All results below come from a machine-learned surrogate that estimates what the named method would give; none is a calculation or measurement. Some random noise has been added.

The ML-HSE06 data give the pair binding energy (energy of the isolated neutral defects minus that of the neutral pair) for the first-neighbour pair formed by a vacancy left by a missing Cu atom and Sn on the Cu sublattice in cuprite Cu2O as about 1.8 eV.
What does ML-HSE06 give for the association energy (energy released on pairing, with all species neutral) of Zn occupying one Sc site adjacent to a single Si atom replacing O in Sc2O3? 2.14 eV.
Next is Mo at an interstitial site in the first coordination shell of a single In vacancy in zinc-blende InP, where ML-HSE06 puts the binding energy (drop in energy from two distant neutral defects to one neutral pair) at about 4.47 eV.
In this work, the pair binding energy for one N atom in place of a host O atom and interstitial Cr on neighbouring sites in wurtzite BeO (remark: all defects neutral) at the ML-HSE06 level is 7.36 eV.
Note on bixbyite In2O3 with a single Ru atom replacing In sitting right next to an interstitial B atom: pair binding strength (energy by which the neutral pair lies below its separate neutral constituents) with ML-HSE06 is about 0.5 eV.
The neutral binding energy (referenced to the two isolated neutral defects, positive if pairing is favoured) that ML-HSE06 assigns to interstitial B as a nearest neighbour of Br substituting for Sb in GaSb is 1.7 eV.
ML-HSE06 puts the pair binding energy (energy of the isolated neutral defects minus that of the neutral pair) for a complex of the Si-on-Zn substitution and the Bi_Zn substitutional defect at nearest-neighbour separation in ZnTe at 0.8 eV.
For interstitial Zn with a single Ba atom replacing In as its nearest neighbour in InGaZnO4, the neutral-pair binding energy at the ML-HSE06 level of theory is 2.9 eV.
With the ML-HSE06 functional, the binding energy for SnO (P4/nmm) with substitutional Cd on the Sn site sitting right next to the S_O substitutional defect (remark: all defects neutral) works out to about 0.9 eV.
